Estimated by a model fitted to DFT

Within ML-predicted r2SCAN+rVV10, CoSi2(110) [Fm-3m] on a TbZn(110) [Pm-3m] substrate is found to have an interfacial work of separation of 2.99 J/m².
Fe4N(100) [Pm-3m] on an YB2(11-20) [P6/mmm] substrate was studied in ML-predicted r2SCAN+rVV10, where its interfacial work of separation equals 3.86 J/m².
Within ML-predicted r2SCAN+rVV10, I41/amd TaBO4(110) on P4mm BaTiO3(210) is found to have an interfacial work of separation of 1.27 J/m².
Zr3Te(110) [I-4] on an AlP(100) [F-43m] substrate was studied in ML-predicted r2SCAN+rVV10 (remark: this method failed a lab check: work of separation), where its interfacial work of separation equals 3.45 J/m².
C2/m TaTe2(20-1) on P42/mnm CrO2(100) was studied in ML-predicted r2SCAN+rVV10, where its interfacial work of separation equals 0.66 J/m².
R-3c LaAlO3(0001) on P4/nmm SrTiN2(001) was studied in ML-predicted r2SCAN+rVV10, where its interfacial work of separation equals 0.87 J/m².
Pnnm NiSb2(010) on I-42m Cu2CdSnS4(001) was studied in ML-predicted r2SCAN+rVV10 (remark: this method failed a lab check: work of separation), where its interfacial work of separation equals 0.58 J/m².
Within ML-predicted r2SCAN+rVV10, Nb2C(011) [Pnma] on a CaSnO3(01-12) [R-3] substrate (remark: this method failed a lab check: work of separation) is found to have an interfacial work of separation of 2.11 J/m².
Within ML-predicted r2SCAN+rVV10, Pt2Si3(0001) [P63/mmc] on an YOF(01-12) [R-3m] substrate (remark: this method failed a lab check: work of separation) is found to have an interfacial work of separation of 1.74 J/m².
Within ML-predicted r2SCAN+rVV10, Hf(10-11) [P63/mmc] on a BaTiO3(11-20) [R3m] substrate (remark: this method failed a lab check: work of separation) is found to have an interfacial work of separation of 2.72 J/m².
Within ML-predicted r2SCAN+rVV10, Na(111) [Im-3m] on a PdCoO2(01-12) [R-3m] substrate is found to have an interfacial work of separation of 1.55 J/m².
P21/c MoO2(10-1) on R-3m Bi4Se3(0001) was studied in ML-predicted r2SCAN+rVV10, where its interfacial work of separation equals 0.41 J/m².
HfC(100) [Fm-3m] on a NbAs2(20-1) [C2/m] substrate was studied in ML-predicted r2SCAN+rVV10, where its interfacial work of separation equals 1.81 J/m².
Pd7Se2(10-1) [P21/c] on a TiSb2(101) [I4/mcm] substrate was studied in ML-predicted r2SCAN+rVV10, where its interfacial work of separation equals 2.6 J/m².
Within ML-predicted r2SCAN+rVV10, Al3Sc(111) deposited on lithiophosphate-structured Li3PO4(110) (remark: this method failed a lab check: a work of adhesion's change between two substrates) is found to have an interfacial work of separation of 0.61 J/m².
Within ML-predicted r2SCAN+rVV10, YbHg(110) [Pm-3m] on a Hf(10-11) [P63/mmc] substrate is found to have an interfacial work of separation of 2.55 J/m².